The numbers that follow are not calculations or measurements: all are machine-learned estimates of what the specified method would give. Some random noise has been added.

With ML-predicted HSE06, the association energy (energy released on pairing, with all species neutral) for the nearest-neighbour configuration of one C atom in an interstitial position and B at an interstitial site in Ge is 3.6 eV.
For the nearest-neighbour configuration of one Au atom in place of a host Si atom and an interstitial Nb atom in Si, we find the ML-predicted HSE06 binding energy (neutral pair relative to its separate neutral parts, positive if bound) to be 1.9 eV.
ML-predicted HSE06 predicts the interstitial binding energy (relative to the existing neutral cluster and a distant neutral interstitial, positive if bound) for a vacancy whose nearest neighbours include four P in germanium after capturing the S interstitial to be about 1.5 eV.
The short answer is that the ML-predicted HSE06 pairwise binding energy for the Pd interstitial paired with the B interstitial at nearest-neighbour distance in SiGe (F-43m) (remark: all defects neutral) is 1.84 eV.
Property: defect-pair binding energy (all species neutral, positive for attraction); system: a complex of one Cl atom in an interstitial position and Pd on a host lattice site at nearest-neighbour separation in silicon; ML-predicted HSE06 value: 1.7 eV.
Result for the first-neighbour pair formed by the Cr_Si substitutional defect and an extra Zr atom between lattice sites in silicon, ML-predicted HSE06 level, binding energy (cost of moving the two defects far apart, all species neutral): 2.5 eV.
According to ML-predicted HSE06, the binding energy (neutral pair relative to its separate neutral parts, positive if bound) for the first-neighbour pair formed by a single Pd atom replacing Ge and Sc substituting for Si in SiGe, ordered as zinc blende (the real alloy is random) equals 1.9 eV.
For a defect pair in silicon with interstitial Hf next to an extra Fe atom between lattice sites (remark: all defects neutral), the ML-predicted HSE06 binding energy is 1.2 eV.
Estimated binding energy (cost of moving the two defects far apart, all species neutral) for one Mo atom in place of a host Si atom and In on a host lattice site on neighbouring sites in silicon (ML-predicted HSE06): -0.15 eV.
Applied to the 1NN complex of substitutional Ag on the Ge site with a vacancy on the Si sublattice in SiGe, ML-predicted HSE06 gives the binding energy (separated minus paired, all defects neutral) as 1.7 eV.
At the ML-predicted HSE06 level, the binding energy of the added interstitial for the defect in Ge (Fd-3m) made by adding Co at an interstitial site to a vacancy with three Ga on neighbouring lattice sites (remark: all defects neutral) is 2.8 eV.
